## interface between crystalline Ni$_3$Zr and ZrO$_2$
ML-DFT (r2SCAN) results
remark: a learned potential made the glass; this method failed a lab check
effective work function: 3.8 eV

## ordered SrTe$_{0.5}$Se$_{0.25}$S$_{0.25}$ [No. 44]
ML-hybrid DFT (HSE06) results
estimated band gap: 2.6 eV

## amorphous Si$_{0.9}$Ba$_{0.1}$O$_x$N$_y$ (N/(N+O) = 0.4)
ML-DFT (r2SCAN) results
remark: a learned potential made the glass
static dielectric constant: 7.0

## tapiolite-(Mn) (manganese(II) tantalate)
ML-hybrid DFT (HSE06) results
remark: without LO-TO splitting
highest zone-center phonon: 893 cm-1

## Cr$_3$Rh$_4$Zn$_9$Zr$_8$(1 0 2) [No. 121]
ML-DFT (r2SCAN) results
work function: 3.9 eV

## Sr3BiV3O12 [C2/m]
ML-DFT (r2SCAN) results
hole mass: 4 m_e

## Co$_2$In$_4$Sr$_3$ [No. 12]
ML-DFT (r2SCAN) results
shear modulus: 23 GPa

## BaMg$_3$Pd [No. 221]
ML-DFT (r2SCAN) results
estimated band gap: 0.0 eV

## Ag (111)/spinel-structured MgAl$_2$O$_4$ (001) interface
ML-r²SCAN+rVV10 results
remark: this method failed a lab check
work of separation: 0.6 J/m²

## O$_{13}$Sr$_5$Ti$_5$($\bar{1}$ 1 1) [No. 2]
ML-DFT (r2SCAN) results
surface energy: 1.1 J/m2

## Ge$_{15}$N$_{22}$Sc$_2$ [No. 220]
ML-DFT (r2SCAN) results
electronic permittivity by r2SCAN: 5.6

## Ca$_3$OY$_2$ [No. 63]
ML-r²SCAN+rVV10 results
estimated band gap: 0.0 eV

## CrCuTe$_4$ [No. 12]
ML-r²SCAN+rVV10 results
bulk modulus: 39 GPa

## Al$_3$Hf$_3$Pd [No. 227]
ML-DFT (r2SCAN) results
shear modulus: 80 GPa

## amorphous As$_{74}$S$_{11}$Se$_{13}$Si$_2$
ML-r²SCAN+D3 results
remark: a learned potential made the glass
estimated gap without tail states: 1.4 eV

## BeGeN2 [Pna21], N vacancy
ML-r²SCAN with HSE06 band edges results
remark: further charges may be stable
transition level above valence band (+1/0): 3.2 eV